Sn3PtY3 (space group C2/m, No. 12) was studied in ML-DFT (r2SCAN), where its plasma frequency equals 2.45 eV.
Within ML-DFT (r2SCAN), ordered LaRh2Sn0.5Ge1.5 (space group P-4m2, No. 115) is found to have a plasma frequency of 3.77 eV.
Within ML-r2SCAN+rVV10, Bi6Ti3Te5S3 (space group F-43m, No. 216) is found to have a plasma frequency of 1.23 eV.
Sc2ZrZn5 (space group Amm2) was studied in ML-DFT (r2SCAN), where its plasma frequency equals 3.19 eV.
Within ML-DFT (r2SCAN), ScFeMn2 (space group P4mm, No. 99) is found to have a plasma frequency of 2.75 eV.
Mg3Sc4Co3Ge4Ru4 (space group P4/mmm, No. 123) was studied in ML-DFT (r2SCAN), where its plasma frequency equals 2.60 eV.
YH2Cu2 (space group I4/mmm, No. 139) was studied in ML-DFT (r2SCAN), where its plasma frequency equals 5.69 eV.
Within ML-DFT (r2SCAN), Sr5In2Ge (space group I4/mcm) is found to have a plasma frequency of 1.81 eV.
Within ML-DFT (r2SCAN), Ti5Ga5Sc2 (space group C2/m, No. 12) is found to have a plasma frequency of 1.81 eV.
Within ML-DFT (r2SCAN), HfMg8Zr2Sn12Pd11 (space group P63/mmc) is found to have a plasma frequency of 3.32 eV.
Sc4Pt2ZnGa (space group R-3m) was studied in ML-DFT (r2SCAN), where its plasma frequency equals 4.28 eV.
Zn7AgBa2 (space group P-4m2, No. 115) was studied in ML-DFT (r2SCAN), where its plasma frequency equals 4.37 eV.
Within ML-DFT (r2SCAN), CoY6Se5 (space group C2/m, No. 12) is found to have a plasma frequency of 1.29 eV.
Ba4La8ZrTi2Sn9 (space group Cmc21) was studied in ML-DFT (r2SCAN), where its plasma frequency equals 0.95 eV.
Within ML-DFT (r2SCAN), Ba2CaAl15Ga8Pd (space group P4/mmm) is found to have a plasma frequency of 3.97 eV.
PdLa3Ca (space group Pm-3m, No. 221) was studied in ML-DFT (r2SCAN), where its plasma frequency equals 2.84 eV.
Ca3Cu8Ga3 (space group C2/m) was studied in ML-DFT (r2SCAN), where its plasma frequency equals 4.40 eV.
Within ML-DFT (r2SCAN), Al2LiY6 (space group Immm, No. 71) is found to have a plasma frequency of 1.42 eV.
Within ML-DFT (r2SCAN), Au2Pt3Sn4In12V (space group P-3m1, No. 164) is found to have a plasma frequency of 3.89 eV.
Ni4Mn6Sc10Ge9Te7 (space group R3m, No. 160) was studied in ML-DFT (r2SCAN), where its plasma frequency equals 1.21 eV.
Sm3GaPd3O2 (space group P1) was studied in ML-DFT (r2SCAN), where its plasma frequency equals 2.72 eV.
Within ML-DFT (r2SCAN), Ti6ZnSe2 (space group P-62m) is found to have a plasma frequency of 1.82 eV.
Yb3Y5SbPd3 (space group F-43m) was studied in ML-DFT (r2SCAN), where its plasma frequency equals 1.25 eV.
ordered Hf0.25Zr1.75GeRu2 (space group P-1, No. 2) was studied in ML-DFT (r2SCAN), where its plasma frequency equals 1.87 eV.
Within ML-DFT (r2SCAN), AlNi4Zr5 (space group Pmmm, No. 47) is found to have a plasma frequency of 3.38 eV.
Within ML-DFT (r2SCAN), Al3Tm2Si2 (space group P1, No. 1) is found to have a plasma frequency of 4.03 eV.
AlIr6Si (space group P4/mmm, No. 123) was studied in ML-DFT (r2SCAN), where its plasma frequency equals 4.77 eV.
ordered Ba0.5Sr0.5LaThSi6 (space group P6_3mc, No. 186) was studied in ML-DFT (r2SCAN), where its plasma frequency equals 3.27 eV.
BiSn2Sr2 (space group Cmmm, No. 65) was studied in ML-r2SCAN+rVV10, where its plasma frequency equals 3.80 eV.
Within ML-DFT (r2SCAN), OsYbB2 (space group Pnma, No. 62) is found to have a plasma frequency of 1.43 eV.
Pd8Cu7Cr4ZnSc (space group C2, No. 5) was studied in ML-DFT (r2SCAN), where its plasma frequency equals 2.45 eV.
Within ML-r2SCAN+rVV10, Ba3VTe21Mo21Se12 (space group R-3, No. 148) is found to have a plasma frequency of 0.71 eV.